Formula & Space group & Functional & ħω of the lowest plasmon [eV] \\
\hline
ordered HfZrAl0.5In0.5S3 & No. 166 & ML-r²SCAN & 16.9 \\
CoNiSn & No. 194 & ML-r²SCAN & 16.1 \\
Sc2PaGeTe2 & Amm2 & ML-r²SCAN & 16.2 \\
Zn6SiSn2Rh8Pb3 & No. 6 & ML-r²SCAN & 14.8 \\
Pr7Y2Ti8Al10Cr14 & No. 139 & ML-r²SCAN & 14.2 \\
Hf3Bi & No. 86 & ML-r2SCAN+rVV10 & 17.3 \\
Ca2TaO2 & No. 139 & ML-r²SCAN & 2.3 \\
La5Ce10Cu6C3Se3 & C2 & ML-r2SCAN+rVV10 & 12.2 \\